# Predictions of a model fitted to DFT

We ran ML-r²SCAN+rVV10 on Ag (111) deposited on Sr-ended SrSnO3 (010) (remark: this method failed a lab check) and found that its work of separation is 0.69 J/m². When the (121) surface of Ta6GaCoPt2 [Pmmn] is calculated with ML-r²SCAN, the work function is 4.34 eV.